Estimates, from a fitted model

For each compound: ML-estimated formation enthalpy [eV/atom]; ML-estimated thermal conductivity [W/(m K)]; ML-estimated elastic modulus E [GPa]
SmIO (space group P4/nmm, tetragonal), -2.99 2.78 55
NBi, 0.37 9.3 125
CuBaS, -1.33 1.39 71
RbBrF2O2, -1.16 0.70 20.3
RbVS2F2, -1.99 1.14 26.0
SiAgNO, -1.31 3.56 123
Eu2Cr2CdC2O11, -2.39 3.55 146
CaTiPbO5, -2.50 2.30 139